Machine-learning estimates for possibly hypothetical materials (not first-principles results).

With ML-r2SCAN, we obtain for Al3 Cu4 Ge2 Si2 in Immm a free-carrier plasma frequency of 5.31 eV.

With ML-r2SCAN+rVV10, we obtain for cubic YPt3 (111) with a cubic ScAs (100) overlayer (remark: this method failed a lab check) a work of interfacial separation of 2.44 J/m^2.

With ML-r2SCAN, we obtain for titanium containing dissolved chlorine at 550 kelvin a GB segregation free energy of -0.39 eV.

Calculations on Pa1 Rb3 Se8 in I-42m with ML-r2SCAN+rVV10 yield a heat of formation of -1.10 eV/atom.

Calculations on Co0.68Fe0.13B0.19 amorphous alloy with ML-r2SCAN (remark: a learned potential made the glass) yield a formation energy per atom (E_form) of 0.03 eV/atom.

With ML-r2SCAN, we obtain for Cu and Zn on each other's sites in Ba2CuZn2P3 in P63/mmc (charge: 0) a swap energy ΔE_swap for two nearby atoms of 0.24 eV.

Calculations on a-Hf0.55La0.25Ti0.2O1.875 with ML-r2SCAN+rVV10 (remark: a learned potential made the glass) yield a formation energy per atom (E_form) of -3.69 eV/atom.

Calculations on a Pt5 Sb5 Ta3(111) slab in C2 (from the bulk band edges) with ML-HSE06 yield an ionization potential of 4.85 eV.

Calculations on the AlGaP (Al content 81.25%)/AlP heterojunction, pseudomorphic on GaAs0.4375P0.5625(001) with ML-HSE06 + spin-orbit coupling (remark: this method failed a lab check) yield a VBO (first layer relative to the second layer) of 0.12 eV.

With ML-HSE06, we obtain for the point defect V(O) in Ga1 In1 K2 O4 in I-4 (remark: further charges may be stable) a donor level (0/+) above Ev of 2.14 eV.

With ML-r2SCAN, we obtain for a Be1 C2 Ca1 O6(010) slab in C222_1 (from the bulk band edges) an ionization potential of 7.71 eV.

Calculations on Ba6 N2 Sb1 Sn1 in P-6m2 with ML-r2SCAN yield a ρ(300 K) of 145 uOhm cm.